Neural-network predictions for known or invented materials (not first-principles results)

a-SiGeOx (Si:Ge = 74:26) was studied in ML-r2SCAN with HSE06's shift (remark: a learned potential made the glass; this method failed a lab check), where its predicted Tauc optical gap equals 6.0 eV.

K3CrF6 [R-3] was studied in ML-r2SCAN, where its electron effective mass equals 14 mₑ.

Os/Na site exchange in Na4Os2BiSb [Amm2] (charge: 0) was studied in ML-r2SCAN, where its energy cost of swapping two nearby atoms equals 2.5 eV.

Within ML-r2SCAN+rVV10, Pb(001) on Li2O(111) (antifluorite structure) (remark: this method failed a lab check) is found to have a separation work of 0.3 J/m2.

the In0.1875Ga0.8125P/ZnS heterojunction (substrate: Ge(110)) was studied in ML-HSE06 + SOC (remark: this method failed a lab check), where its valence-band offset (In0.1875Ga0.8125P minus ZnS) equals 1.0 eV.

Within ML-HSE06, Cs3Ir2H9 [R-3c] is found to have a predicted electronic band gap of 3.7 eV.

Ir (111)/bixbyite-structured In2O3 (110) was studied in ML-r2SCAN+rVV10 with HSE06 band edges, where its n-type Schottky barrier height equals 0.1 eV.

Within ML-r2SCAN, KBiWMoO8 [C2] is found to have a high-frequency dielectric constant ε∞ (r2SCAN) of 4.3.

Within ML-r2SCAN, FeAsP [P2/m] (remark: without LO-TO splitting) is found to have a top zone-centre optical mode of 439 1/cm.

Within ML-r2SCAN+rVV10, CoGaAl2O6 [R3] is found to have a bulk modulus B of 260 GPa.

Sc3PtGa3Te2 [P-62m] was studied in ML-r2SCAN, where its E_form equals -0.9 eV/atom.

Ti8Al14GaGe [P-3m1] was studied in ML-r2SCAN, where its average linear thermal expansivity at T = 300 K equals 11 ppm/°C.

Within ML-r2SCAN, the (110) face of GaGe3Si4 [Pmm2] is found to have a workfunction of 4.8 eV.

The (12-30) surface of Li3Ge3Sn [P63/m] was studied in ML-r2SCAN+rVV10, where its workfunction equals 3.9 eV.

Within ML-r2SCAN, Ca3Pd2In3 [P-62m] is found to have an E_form of -0.6 eV/atom.

Within ML-r2SCAN+rVV10, Ba2YAg5S6 [C2/m] (remark: without LO-TO splitting) is found to have a top zone-centre optical mode of 334 1/cm.

the Ho (0001) [P63/mmc]/InGa3N4 (010) [Cm] [wurtzite (11-20)] interface was studied in ML-r2SCAN+rVV10 with HSE06 band edges (remark: this method failed a lab check; 4f levels left out), where its n-type Schottky barrier height equals 0.2 eV.

Within ML-r2SCAN, a dilute Se solute in V [Im-3m] is found to have an enthalpy of dissolution of the solute from its elemental form of -1.1 eV.

Zr14Zn4Ga12Fe6Ir [P-3m1] was studied in ML-r2SCAN, where its shear modulus μ equals 71 GPa.

Cd2FeNbO6 [R3] was studied in ML-r2SCAN+U (remark: without LO-TO splitting), where its top zone-centre optical mode equals 757 1/cm.

Within ML-r2SCAN+rVV10, amorphous Ti84La16 oxide (remark: a learned potential made the glass) is found to have a gravimetric density of 4.4 g/cm3.

Within ML-r2SCAN, BaSrAgZn [Pmc21] is found to have a shear modulus μ of 9 GPa.

Nb2Mn [I4/mmm] was studied in ML-OFR2, where its E_form equals 0.0 eV/atom.

Ba3Ca5PrScNiPt [C2] was studied in ML-r2SCAN (remark: 4f levels left out), where its predicted electronic band gap equals 0.0 eV.